Surrogate-model predictions

formula & method & remark & ideal work of separation (W$_{sep}$) [J/m^2] \\
\hline
NaCl-type HoAs(100)/cubic NiAl(110) stack & estimated r2SCAN+rVV10 & - & 1.55 \\
monoclinic TaTe$_{2}$(20-1)/cubic NaF(100) stack & estimated r2SCAN+rVV10 & this method failed a lab check: work of separation & 0.25 \\
C15 MgCu$_{2}$(100)/cubic ScAs(100) stack & estimated r2SCAN+rVV10 & - & 1.62 \\
bcc Nb(100)/fluorite-type DyH$_{2}$(110) stack & estimated r2SCAN+rVV10 & - & 2.24 \\
bcc Li(100)/tetragonal Mo$_{3}$B$_{2}$(201) stack & estimated r2SCAN+rVV10 & - & 2.44 \\
tetragonal GeO$_{2}$(110)/2H-AgAlO$_{2}$(10-10) stack & estimated r2SCAN+rVV10 & - & 0.49 \\
P63/mmc Hf(0001) on R-3m B(10-11) & estimated r2SCAN+rVV10 & this method failed a lab check: work of separation & 4.84 \\
δ-Ni$_{2}$Si(001)/cubic Ti$_{2}$C(110) stack & estimated r2SCAN+rVV10 & - & 4.8 \\
R-3m GeSb2Te4(0001) on P63mc ZnS(10-10) [4H polytype] & estimated r2SCAN+rVV10 & - & 0.26 \\
α-W(100)/hexagonal BaAg$_{5}$(0001) stack & estimated r2SCAN+rVV10 & - & 2.86 \\
orthorhombic Ag$_{3}$PS$_{4}$(010)/trigonal HfS$_{2}$(0001) stack & estimated r2SCAN+rVV10 & - & 0.29 \\
tetragonal WSi$_{2}$(001)/cubic TaN(100) stack & estimated r2SCAN+rVV10 & - & 3.36 \\
tetragonal BaS$_{3}$(001)/triclinic Ca$_{2}$V$_{2}$O$_{7}$(100) stack & estimated r2SCAN+rVV10 & - & 0.69 \\
antifluorite K$_{2}$Te(110)/orthorhombic CsPbBr$_{3}$(010) stack & estimated r2SCAN+rVV10 & - & 0.57 \\
rhombohedral Sb$_{2}$TeSe$_{2}$(0001)/trigonal CaSb$_{2}$O$_{6}$(10-11) stack & estimated r2SCAN+rVV10 & - & 0.31 \\
tetragonal PbClF(001)/cubic SrTiO$_{3}$(100) stack & estimated r2SCAN+rVV10 & - & 0.65 \\
rock-salt ThP(100)/trigonal La$_{2}$O$_{2}$S(0001) stack & estimated r2SCAN+rVV10 & this method failed a lab check: work of separation & 1.11 \\
CsCl-type YbPd(110)/hexagonal Ru$_{2}$B$_{3}$(10-12) stack & estimated r2SCAN+rVV10 & - & 3.22 \\
cubic SrCl$_{2}$(111)/cubic CoCr$_{2}$O$_{4}$(100) stack & estimated r2SCAN+rVV10 & - & 1.04 \\
rhombohedral LiPb(10-11)/loellingite FeAs$_{2}$(010) stack & estimated r2SCAN+rVV10 & this method failed a lab check: work of separation & 1.18 \\
rutile RuO$_{2}$(110)/cubic Ta$_{3}$Al$_{2}$C(100) stack & estimated r2SCAN+rVV10 & - & 4.4 \\
tetragonal TaMoN(001)/cubic CdSe(100) stack & estimated r2SCAN+rVV10 & this method failed a lab check: work of separation & 1.01 \\
cubic Ir$_{3}$Ge$_{7}$(100)/cubic MgPd(100) stack & estimated r2SCAN+rVV10 & - & 2.82 \\
orthorhombic TaNi$_{3}$(100)/tetragonal Ta$_{2}$Ni(110) stack & estimated r2SCAN+rVV10 & - & 5.78 \\
cubic AcH$_{2}$(110)/orthorhombic BiTi$_{8}$O$_{7}$(010) stack & estimated r2SCAN+rVV10 & - & 1.57 \\
hexagonal Ru$_{7}$B$_{3}$(10-10)/rhombohedral RbSmO$_{2}$(10-14) stack & estimated r2SCAN+rVV10 & this method failed a lab check: work of separation & 1.71 \\
hexagonal LaZn$_{5}$(10-10)/monoclinic La$_{2}$Si$_{2}$O$_{7}$(001) stack & estimated r2SCAN+rVV10 & this method failed a lab check: work of separation & 1.32 \\
bcc Na(111)/cubic YB$_{6}$(110) stack & estimated r2SCAN+rVV10 & - & 1.81 \\
orthorhombic BaPd(010)/L12 ThRh$_{3}$(110) stack & estimated r2SCAN+rVV10 & - & 2.13 \\
cubic HfRu(110)/cubic LuMg(100) stack & estimated r2SCAN+rVV10 & - & 3.06 \\
I4/mmm Pa(101) on P63/mmc Hf2S(0001) & estimated r2SCAN+rVV10 & - & 3.44 \\
orthorhombic CaH$_{2}$(100)/cubic CaO(100) stack & estimated r2SCAN+rVV10 & - & 1 \\